Within ML-r2SCAN+rVV10, triclinic CH6Br3MnP [P1, no. 1] is found to have an electron effective mass m* of 3.5 m₀.
Within ML-r2SCAN+rVV10, tetragonal thorium(IV) selenide (ThSe2) [P4212, no. 90] is found to have an estimated band-gap energy of 1.14 eV.